# Output of a DFT surrogate for materials that may not exist

## Mn2VO6 (P42/mnm)
ML-r²SCAN+U results
hole mass (in the ab plane): 2.91 m_e

## Y2H2Br3I (P3m1)
ML-r²SCAN+rVV10 results
hole mass (in the ab plane): 1.52 m_e

## Sr3Cl2F4 (I4/mmm)
ML-r2SCAN results
hole mass (in the ab plane): 2.35 m_e

## Rb3Pb2F7 (I4/mmm)
ML-r2SCAN results
hole mass (in the ab plane): 0.39 m_e

## TlHF2 (I4/mcm)
ML-r2SCAN results
hole mass (in the ab plane): 1.00 m_e

## Sr6As3H2I (P-3m1)
ML-r2SCAN results
hole mass (in the ab plane): 2.18 m_e

## Rb2ZnCl2F2 (I4/mmm)
ML-r2SCAN results
hole mass (in the ab plane): 2.21 m_e

## Y4Sc4Fe3CoO17 (I-4m2)
ML-r²SCAN+U results
hole mass (in the ab plane): 8.4 m_e

## Tl3GdBr3Cl3 (R3)
ML-r²SCAN+rVV10 results
hole mass (in the ab plane): 1.65 m_e

## Rb3Lu(OH)6 (R-3c)
ML-r2SCAN results
hole mass (in the ab plane): 11.5 m_e

## Sb4N4Br8 (P42/n)
ML-r²SCAN+rVV10 results
hole mass (in the ab plane): 4.8 m_e

## TiHTeI (R3m)
ML-r²SCAN+rVV10 results
hole mass (in the ab plane): 0.68 m_e

## AlIn2Se4 (P4/nnc)
ML-r²SCAN+rVV10 results
hole mass (in the ab plane): 1.70 m_e

## Mg2Al2Se5 (P-3m1)
ML-r²SCAN+rVV10 results
hole mass (in the ab plane): 1.05 m_e

## Be2GdCu2NbO8 (I4/mcm)
ML-r2SCAN results
hole mass (in the ab plane): 2.25 m_e

## V2GeSe4O2 (P-31m)
ML-r2SCAN results
hole mass (in the ab plane): 1.61 m_e

## AcON (R-3m)
ML-r²SCAN+rVV10 results
hole mass (in the ab plane): 1.69 m_e

## In3ScCl6 (R-3c)
ML-r²SCAN+U+rVV10 results
hole mass (in the ab plane): 1.28 m_e

## Ca3MnTa2O9 (P-3m1)
ML-r²SCAN+U results
hole mass (in the ab plane): 2.92 m_e

## ScSiMoO6 (P42nm)
ML-r²SCAN+U results
hole mass (in the ab plane): 5.9 m_e

## Rb2PtO3 (P63/mcm)
ML-r2SCAN results
hole mass (in the ab plane): 11.4 m_e

## Sn2PbCl6 (P-3m1)
ML-r²SCAN+rVV10 results
hole mass (in the ab plane): 2.32 m_e

## Ag3InNb2O8 (P-3m1)
ML-r2SCAN results
hole mass (in the ab plane): 5.1 m_e

## AlTl2InS4 (I4/mcm)
ML-r²SCAN+rVV10 results
hole mass (in the ab plane): 0.48 m_e